Properties predicted by machine learning for real and hypothetical materials (not calculations)

ML-r²SCAN with HSE06 band edges run on ordered In0.5Ga0.5P (R3m, no. 160), Ga-site Si (Si_Ga) (remark: further charges may be stable) finished: charge-state transition level (+/0) referenced to the VBM = 1.49 eV
ML-r²SCAN+rVV10 with HSE06 band edges run on K3NbSe4 (Pnma), Sr on K's site (remark: further charges may be stable) finished: charge-state transition level (+/0) referenced to the VBM = 2.09 eV